Surrogate-model predictions

We ran estimated r2SCAN+rVV10 on K3AuO(110) [Pm-3m] with a HfMo2(110) [Fd-3m] overlayer (remark: this method failed a lab check: work of separation) and found that its W_sep is 2.15 J/m^2.